Surrogate-model predictions

## diamond cubic Si (Fd-3m), P on the Si site next to interstitial Mn
ML-estimated HSE06 results
remark: shallow levels aren't counted
+2/+1 level relative to the VBM: 0.54 eV

## romarchite (SnO), Na substituting for Sn immediately neighbouring the C-on-O substitution
ML-predicted HSE06 results
remark: shallow levels aren't counted
thermodynamic +5/+4 level above the valence band: 0.3 eV